Estimates for ideal, clean interfaces

surrogate r²SCAN+rVV10 gives Bi (0001) on a Si3N4 (10−10) (β-silicon nitride type) substrate (remark: this method failed its lab check) an interfacial work of separation of 0.65 J/m^2.